In0.5625Al0.4375As0.5625P0.4375/Hg0.0625Cd0.9375Se0.875Te0.125 on InP(001) by ML-HSE06 + SOC (remark: this method failed a lab check) → Ec(second layer) - Ec(first layer) -0.72 eV
In0.5Ga0.5As0.9375Sb0.0625/In0.875Al0.125As on InP(001) by ML-HSE06 + SOC (remark: this method failed a lab check) → Ec(second layer) - Ec(first layer) 0.01 eV